Properties predicted by machine learning for possibly hypothetical materials:

ML-r²SCAN with spin–orbit coupling run on Li3GaBiBr8 (space group C2) finished: spin-orbit-induced spin splitting in the valence band = 24.16 meV
ML-r²SCAN with spin–orbit coupling run on AsF5OPd2 (space group Cm) finished: spin-orbit-induced spin splitting in the valence band = 7.32 meV
ML-r²SCAN with spin–orbit coupling run on LiBaBiO3 (space group Pnma) finished: spin-orbit-induced spin splitting in the valence band = 0.00 meV
ML-r²SCAN with spin–orbit coupling run on Be7MgTe16Zn8 (space group I23) finished: spin-orbit-induced spin splitting in the valence band = 0.03 meV
ML-r²SCAN with spin–orbit coupling run on ScAlFe2Se2O2 (space group P21/c) finished: spin-orbit-induced spin splitting in the valence band = 0.00 meV
ML-r²SCAN with spin–orbit coupling run on SrPbPdO5 (space group C2/m) finished: spin-orbit-induced spin splitting in the valence band = 0.00 meV
ML-r²SCAN with spin–orbit coupling run on AsF11O5TcTe2 (space group P21/c) finished: spin-orbit-induced spin splitting in the valence band = 0.00 meV
ML-r²SCAN with spin–orbit coupling run on AgAt4In (space group I-4) finished: spin-orbit-induced spin splitting in the valence band = 0.02 meV
ML-r²SCAN with spin–orbit coupling run on Li12H14N4 (space group P-1) finished: spin-orbit-induced spin splitting in the valence band = 0.00 meV
ML-r²SCAN with spin–orbit coupling run on CaN6Nb2O21 (space group C2/m) finished: spin-orbit-induced spin splitting in the valence band = 0.00 meV
ML-r²SCAN with spin–orbit coupling run on H7Cu2N3 (space group R-3m) finished: spin-orbit-induced spin splitting in the valence band = 0.00 meV
ML-r²SCAN with spin–orbit coupling run on Ga3Li4Mn27Se20 (space group P213) finished: spin-orbit-induced spin splitting in the valence band = 0.08 meV
ML-r²SCAN with spin–orbit coupling run on B2BaO7Y2 (space group R32) finished: spin-orbit-induced spin splitting in the valence band = 0.22 meV
ML-r²SCAN with spin–orbit coupling run on CaCr2K2O8 (space group R-3m) finished: spin-orbit-induced spin splitting in the valence band = 0.00 meV
ML-r²SCAN with spin–orbit coupling run on C2F8N2O3 (space group Pna21) finished: spin-orbit-induced spin splitting in the valence band = 0.01 meV
ML-r²SCAN with spin–orbit coupling run on Cs2Si2Se5 (space group C2/c) finished: spin-orbit-induced spin splitting in the valence band = 0.00 meV
ML-r²SCAN with spin–orbit coupling run on AgN3S4 (space group P-43m) finished: spin-orbit-induced spin splitting in the valence band = 0.00 meV
ML-r²SCAN with spin–orbit coupling run on Cu8H12Br2S6 (space group P21/c) finished: spin-orbit-induced spin splitting in the valence band = 0.00 meV
ML-r²SCAN with spin–orbit coupling run on AgNaO2Rb2 (space group Pnnm) finished: spin-orbit-induced spin splitting in the valence band = 0.00 meV
ML-r²SCAN with spin–orbit coupling run on Cl8H2NaTa (space group P-1) finished: spin-orbit-induced spin splitting in the valence band = 0.00 meV
ML-r²SCAN with spin–orbit coupling run on AmVO4 (space group P21/c) finished: spin-orbit-induced spin splitting in the valence band = 0.00 meV
ML-r²SCAN with spin–orbit coupling run on ordered Rb0.5Li0.5BBr4 (space group Cc) finished: spin-orbit-induced spin splitting in the valence band = 9.34 meV
ML-r²SCAN with spin–orbit coupling run on Cu5H9C2N7Cl2O6 (space group P21/c) finished: spin-orbit-induced spin splitting in the valence band = 0.00 meV
ML-r²SCAN with spin–orbit coupling run on Ca3HfO3Rb2Se3 (space group Cmcm) finished: spin-orbit-induced spin splitting in the valence band = 0.00 meV